CuGaS₂Te₄ (R3, rhombohedral) | ML-r²SCAN+rVV10 and r²SCAN | maximum thickness-shear electromechanical coupling coefficient k² 5 %